Neural-network predictions for possibly hypothetical materials:

[ML-r²SCAN+rVV10 with HSE06 band edges] Ti(0001) (P6_3/mmc)/ZnSb2O6(101) (P4_2/mnm) contact (remark: this method failed a lab check): Φ_Bn = -0.46 eV
[ML-r²SCAN+rVV10 with HSE06 band edges] Nb3Au(110) (Pm-3n)/InGaO3(11-20) (P6_3/mmc) contact (remark: this method failed a lab check): Φ_Bn = -0.15 eV
[ML-r²SCAN+rVV10 with HSE06 band edges] NdS(100) (Fm-3m)/AlGaAs2(100) (P-4m2) [zincblende (110)] contact (remark: this method failed a lab check; 4f levels left out): Φ_Bn = 1.09 eV
[ML-r²SCAN+rVV10 with HSE06 band edges] NdSe(100) (Fm-3m)/NiO(100) (Fm-3m) contact (remark: this method failed a lab check; 4f levels left out): Φ_Bn = 2.15 eV
[ML-r²SCAN+rVV10 with HSE06 band edges] ZrMo2(111) (Fd-3m)/BaO(100) (Fm-3m) contact (remark: this method failed a lab check): Φ_Bn = 0.19 eV
[ML-r²SCAN+rVV10 with HSE06 band edges] Cu(110) (Fm-3m)/CdSnAs2(110) (I-42d) contact (remark: this method failed a lab check): Φ_Bn = -0.30 eV
[ML-r²SCAN+rVV10 with HSE06 band edges] Ac(111) (Fm-3m)/SrGa2Te4(110) (Cccm) contact, coincidence cell 2 (remark: this method failed a lab check): Φ_Bn = -0.13 eV
[ML-r²SCAN+rVV10 with HSE06 band edges] Pt2B(0001) (P6_3/mmc)/Te(10-10) (P3_121) contact (remark: this method failed a lab check): Φ_Bn = 0.29 eV